Read every value below as a machine-learned estimate of what the stated method would give, not as a calculation or measurement. Some random noise has been added.

Estimated HSE06 predicts the neutral binding energy (referenced to the two isolated neutral defects, positive if pairing is favoured) for a complex of substitutional C on the Mo site and the Br-on-Se substitution at nearest-neighbour separation in monolayer MoSe2 to be about 2.00 eV.
Density functional theory with estimated HSE06 puts the neutral-pair binding energy (positive when the pair is more stable than its separate neutral parts) for substitutional Mn on the Mo site adjacent to the Cr_Mo substitutional defect in monolayer MoSe2 at 1.1 eV.
For a system consisting of the first-neighbour pair formed by the Re_C substitutional defect and the S-on-C substitution in C, the estimated HSE06 defect-pair binding energy (all species neutral, positive for attraction) is 4.6 eV.
Q: What is the estimated HSE06 binding energy (drop in energy from two distant neutral defects to one neutral pair) for one S atom in place of a host O atom as a nearest neighbour of a single Mn atom replacing Sr in SrTiO3 (I4/mcm)? A: 1.2 eV.
Estimated HSE06 predicts the defect-pair binding energy (all species neutral, positive for attraction) for the P_Sb substitutional defect and substitutional As on the Sb site side by side in zinc-blende GaSb to be 0.1 eV.
Based on estimated HSE06, the neutral complex binding energy for interstitial Ni immediately neighbouring substitutional Ag on the Ti site in anatase TiO2 is estimated at 3.88 eV.
For the neutral-pair binding energy for the first-neighbour pair formed by the F interstitial and Sb at a site normally held by O in GeO2 (P42/mnm), the estimated HSE06 value is 3.2 eV.
The estimated HSE06 value of the pair dissociation energy (energy needed to split the neutral pair into isolated neutral defects) for a complex of a single Mg atom replacing In and an extra Ag atom between lattice sites at nearest-neighbour separation in InP (F-43m) is about 1.7 eV.
Evaluating the defect-defect binding energy for substitutional Cl on the C site directly beside Br occupying one C site in 4H-SiC (remark: all defects neutral) with estimated HSE06 gives -0.5 eV.
Method: estimated HSE06; property: binding energy; structure: a pair of adjacent defects in TiO2 (P42/mnm) comprising an extra Pt atom between lattice sites and Sr occupying one Ti site (remark: all defects neutral); value: 4.73 eV.
The estimated HSE06 functional places the pair binding energy (energy of the isolated neutral defects minus that of the neutral pair) for As substituting for Se and La occupying one Mo site in adjacent positions in the monolayer MoSe2 lattice at 0.5 eV.
If you need the pair binding strength (energy by which the neutral pair lies below its separate neutral constituents) for the first-neighbour pair formed by one Ru atom in place of a host W atom and substitutional Sb on the W site in WSe2 (P63/mmc), estimated HSE06 gives 0.6 eV.
